crystal, space group, system, functional, remark, result
Fm-3m LaBi(100) on an I-42d CuGaTe2(110) substrate, -, -, ML-r2SCAN+rVV10, this method failed a lab check, work of separation 0.59 J/m²
Mg3TeS2, Immm, "N on S's site, in the growth that favours it most", ML-r2SCAN with HSE06 band edges, further charges may be stable, formation energy with Fermi level in mid gap 1.02 eV
Pnma PrScO3(001) on P-3m1 BaMg2As2(0001), -, -, ML-r2SCAN+rVV10 with HSE06 band edges, 4f levels left out, valence offset (film less substrate) -2.72 eV
Cs3Na2Mn2F9, Pna21, -, ML-r2SCAN+U, -, shear modulus 18.8 GPa